Estimated by a model fitted to DFT

compound & theory & remark & work of separation [J/m²] \\
\hline
palladium(111) on top of lithium oxide (111) & ML-estimated r2SCAN+rVV10 & this method failed a lab check: work of separation & 0.83 \\
Fm-3m Cu(110) on P63/mmc Pt2Si3(10-10) & ML-estimated r2SCAN+rVV10 & - & 2.85 \\
titanium aluminum carbide 312 (0001) on top of tungsten monoboride (001) & ML-estimated r2SCAN+rVV10 & - & 5.3 \\
nickel carbide (01-12) on top of cubic carbon(111) & ML-estimated r2SCAN+rVV10 & this method failed a lab check: work of separation & 4.98 \\
ScRh3(111) on top of tungsten diselenide (0001) & ML-estimated r2SCAN+rVV10 & this method failed a lab check: work of separation & 1.55 \\
zirconium(0001) on top of yttrium dihydride (111) & ML-estimated r2SCAN+rVV10 & - & 2.16 \\
titanium disilicide (010) (Fddd) on top of hexagonal cadmium selenide (0001)A & ML-estimated r2SCAN+rVV10 & this method failed a lab check: work of separation & 1.09 \\
Cr5B3(112) on top of silver subfluoride (01-11) & ML-estimated r2SCAN+rVV10 & - & 3.01 \\
LaZn5(0001) on top of ditungsten carbide (010) & ML-estimated r2SCAN+rVV10 & - & 3.47 \\
Fm-3m Rh2P(110) on P63mc MgTe(11-20) & ML-estimated r2SCAN+rVV10 & this method failed a lab check: work of separation & 1.09 \\
CoPt(101) on top of YbIn(111) & ML-estimated r2SCAN+rVV10 & - & 2.97 \\
hafnium diboride (0001) on top of copper aluminum disulfide (101) & ML-estimated r2SCAN+rVV10 & this method failed a lab check: work of separation & 2.68 \\
Fm-3m Co2MnSi(211) on P4/nmm SnO(001) & ML-estimated r2SCAN+rVV10 & this method failed a lab check: work of separation & 1.33 \\
AlB2-type yttrium disilicide (10-11) on top of hexagonal carbon(0001) & ML-estimated r2SCAN+rVV10 & - & 0.27 \\
strontium hydride chloride (001) on top of bismuth oxyfluoride (001) & ML-estimated r2SCAN+rVV10 & - & 0.38 \\
tungsten diphosphide (010) on top of calcium orthostannate (101) & ML-estimated r2SCAN+rVV10 & this method failed a lab check: work of separation & 1.05 \\